Surrogate-model predictions

formula & space group & case & functional & remark & result \\
\hline
anatase TiO$_{2}$ & #141 & nearest-neighbor S$_{O}$–C$_{Ti}$ pair & surrogate HSE & shallow levels aren't counted & transition level above valence band (+6/+4) 1.78 eV \\
zinc-blende AlAs & - & interstitial cobalt diffusion, q = +2 & estimated r²SCAN & - & migration barrier 0.65 eV \\